Surrogate-model predictions

Compound & Functional & Remark & Work of separation [J/m²] \\
\hline
tetragonal TiAl(110) covered by face-centered cubic Pd(100) & ML-estimated r2SCAN+rVV10 & - & 5.6 \\
Pt(001) on GaN(10−10) (wurtzite structure) & ML-estimated r2SCAN+rVV10 & this method failed its lab check & 2.8 \\
monoclinic HfZrO₄(102) [ferroelectric hafnia (210)] covered by layered hexagonal MgMoN₂(0001) & ML-estimated r2SCAN+rVV10 & - & 2 \\
P3121 IrGe4(0001) on I-42d CuAlTe2(103) & ML-estimated r2SCAN+rVV10 & this method failed a lab check: work of separation & 1.3 \\
TaN(10-11) (P-62m) covered by hexagonal ScB₂(11-20) & ML-estimated r2SCAN+rVV10 & - & 3.7 \\
monoclinic TaSb₂(20-1) covered by hexagonal NbN(10-11) & ML-estimated r2SCAN+rVV10 & - & 2.6 \\
orthorhombic YCuS₂(001) covered by tetragonal WSi₂(110) & ML-estimated r2SCAN+rVV10 & this method failed a lab check: work of separation & 0.8 \\
Fm-3m DyH2(111) on R-3m Sr3V2O8(0001) & ML-estimated r2SCAN+rVV10 & this method failed a lab check: work of separation & 0.6 \\